We used a machine-learned model to estimate what the named method would give for every value below; these are not calculations or measurements. Some random noise has been added.

We consider the CB3V complex in germanium, for which the ML-estimated HSE06 total complex binding energy (summed formation energies of the neutral constituents minus that of the neutral cluster) is 0.5 eV.
The table lists the ML-estimated HSE06 pair binding strength (energy by which the neutral pair lies below its separate neutral constituents) for the 1NN complex of Al at an interstitial site with interstitial Zn in tetragonal SrTiO3 as 0.6 eV.
In ML-estimated r2SCAN, the energy of segregation (dopant at the optimal interface site minus dopant in the semiconductor) associated with an interstitial Zr atom at the PtGe (MnP type)/Si(001) interface (remark: an idealized interface) is about -2.4 eV.
The ML-estimated HSE06 result for the neutral binding energy (referenced to the two isolated neutral defects, positive if pairing is favoured) of a complex of substitutional Sb on the O site and the O monovacancy at nearest-neighbour separation in CeO2 is about 2.0 eV.
The table lists the ML-estimated HSE06 binding energy for the nearest-neighbour pair of Bi substituting for Ge and substitutional Br on the Ge site in SiGe (remark: all defects neutral) as about 0.94 eV.
Applied to a defect pair in silicon with interstitial vanadium next to Al on the Si sublattice, ML-estimated HSE06 gives the defect binding energy (pair and separate parts all uncharged, positive means bound) as 1.88 eV.
Next is Rh(001) on O-ended PdCoO2(0001) (delafossite structure) with 0.82 ML of Ti between them (remark: not checked against measurements), where ML-estimated r2SCAN puts the separation energy per unit area (after relaxation, impurity kept on the side that minimizes the energy) at 5.8 J/m².
For the first-neighbour pair formed by P at a site normally held by Ge and substitutional C on the Si site in SiGe (F-43m), the ML-estimated HSE06 defect binding energy (pair and separate parts all uncharged, positive means bound) is -0.1 eV.
For a system consisting of a single Sb atom replacing O adjacent to a single W atom replacing Be in wurtzite BeO, the ML-estimated HSE06 pair dissociation energy (energy needed to split the neutral pair into isolated neutral defects) is 5.6 eV.
When substitutional C on the Ge site at the interface of WSi2 on Ge(001) (remark: an idealized interface) is treated with ML-estimated r2SCAN, the best-site segregation energy is -1.29 eV.
The ML-estimated HSE06 pair binding energy (neutral charge states, negative if unbound) for anatase TiO2 with Cl at a site normally held by O sitting right next to the Ru_i defect is -0.28 eV.
Q: What is the ML-estimated r2SCAN minimum segregation energy (interface minus semiconductor interior, at the most favourable site) for C at an interstitial site at an interface site in the Sc (hcp)/Ge(111) stack (remark: an idealized interface)? A: -4.0 eV.
